* I222 Ag2BaSnS4(010) on Fm-3m NbN(100): ML-r2SCAN+rVV10 (remark: this method failed a lab check) work per unit area to separate the interface into two free surfaces 0.9 J m-2
* KNbO3/BaxPb1−xTiO3 (x = 0.5) heterojunction, (001) orientation, at the in-plane lattice constant of SrTiO3: an ML model of a dielectric-dependent hybrid + SOC (remark: this method failed a lab check) Ec(Ba0.5Pb0.5TiO3) - Ec(KNbO3) 0.5 eV
* amorphous Al75Y14La11 oxynitride with 50% N: ML-r2SCAN (remark: a learned potential made the glass) total dielectric constant (electronic + ionic) 13
* In8Pd16Pt9 [Pna21]: ML-r2SCAN plasma energy 3.2 eV
* W7TcSe16 [P-6m2], V_{W}, under the most favorable growth conditions for the defect: ML-r2SCAN+rVV10 with HSE06 band edges (remark: further charges may be stable) formation energy for EF in the middle of the band gap 3.2 eV
* Cu2MgSnTe4 [I-42m], Zn on Cu's site, in the growth that favours it most: ML-r2SCAN+rVV10 with HSE06 band edges (remark: further charges may be stable) formation energy for EF in the middle of the band gap 0.4 eV
* Hf9Ti2Si5O32 [P2]: ML-r2SCAN optical permittivity ε_opt 4.2
* YPdAg5 [P4/mmm]: ML-r2SCAN estimated band gap 0.0 eV
* Td-WTe2/single-layer BiOBr junction: ML-r2SCAN+rVV10 with HSE06 band edges (remark: this method failed a lab check) n-type Schottky barrier height -0.2 eV
* amorphous B66In34 oxide: ML-r2SCAN (remark: a learned potential made the glass) total dielectric constant (electronic + ionic) 8
* Li7SiGeB18 [P-3m1]: ML-r2SCAN shear elastic modulus 83 GPa
* Pt (001) coating on La2SiO5 (−101): ML-r2SCAN+rVV10 with HSE06 band edges n-type Schottky barrier height 3.7 eV